Estimates, from a fitted model

# ML-estimated static dielectric constant; ML-estimated fundamental band gap [electron volts]; ML-estimated thermal conductivity [W/(m K)]; ML-estimated characteristic Debye temperature [kelvin]; ML-estimated bulk modulus [gigapascals]
Ba1.89Sr0.03Nd0.04Ce0.04MgGe2O7 = 9 5.19 1.96 375 80
cobalt metastannate = 12 2.31 8.4 471 180
HgP2 = 15 1.34 2.01 251 54
SrH5S3I = 7.3 3.84 1.09 188 16
Sr3Sn3PN5 = 17 1.76 2.64 337 80
TlGaMo2O8 = 10 3.70 1.99 269 38
SmScTe3 = 22 0.39 0.93 208 49
SnP2F12 = 7.6 6.67 0.97 197 12
Ba2Cd(BS2)6 = 9 3.15 1.33 242 26
NbSr2BiO6 = 67 2.88 1.23 356 110
rhombohedral KZnAsO4 (#148) = 6.7 4.87 2.28 306 41
Ba2Tb0.6Dy0.4NbPr0.018O6.04 = 41 3.77 2.02 418 140
LiMgO4Ta = 13 4.90 3.21 484 120
S0.6Se0.4F6 = 3.5 7.00 1.06 154 7.1
Bi2S2.9Se0.1 = 80 1.20 0.75 191 37
Ba2NiTi2O7 = 19 2.88 1.89 411 110